Surrogate-model predictions

ML-estimated r2SCAN+rVV10 run on In(101)/NbAs₂(101̄) finished: work of separation (WoS) = 1.25 J m⁻²
ML-estimated r2SCAN+rVV10 run on P6/mmm TaB2(10-11) on R-3 MnTiO3(0001) (remark: this method failed a lab check: work of separation) finished: work of separation (WoS) = 1.31 J m⁻²
ML-estimated r2SCAN+rVV10 run on Fm-3m HfO2(110) on Ia-3 AgSbF6(110) finished: work of separation (WoS) = 0.79 J m⁻²
ML-estimated r2SCAN+rVV10 run on AgI(110)/InS(100) finished: work of separation (WoS) = 0.15 J m⁻²
ML-estimated r2SCAN+rVV10 run on SiTe₂(0001)/V₃Ge(111) finished: work of separation (WoS) = 3.39 J m⁻²
ML-estimated r2SCAN+rVV10 run on MoB(001)/bcc W(110) finished: work of separation (WoS) = 6.03 J m⁻²
ML-estimated r2SCAN+rVV10 run on Al(001)/SrMoO₃(110) (remark: this method has passed no lab check, and failed one on pairs that react) finished: interfacial cleavage energy = 1.96 J m⁻²
ML-estimated r2SCAN+rVV10 run on Y₂BiO₂(001)/TiO(201̄) finished: work of separation (WoS) = 1.85 J m⁻²
ML-estimated r2SCAN+rVV10 run on Y(0001)/layered boron nitride-type BN(0001) (remark: this method failed its lab check) finished: interfacial cleavage energy = 0.37 J m⁻²
ML-estimated r2SCAN+rVV10 run on Nb₅Te₄(110)/MnIr(110) finished: work of separation (WoS) = 2.12 J m⁻²
ML-estimated r2SCAN+rVV10 run on FeNi(100)/Cu₁₅Si₄(110) finished: work of separation (WoS) = 3.74 J m⁻²
ML-estimated r2SCAN+rVV10 run on AlB2-type YSi₂(101̄0)/Cu₃TaSe₄(100) (remark: this method failed a lab check: work of separation) finished: work of separation (WoS) = 1.01 J m⁻²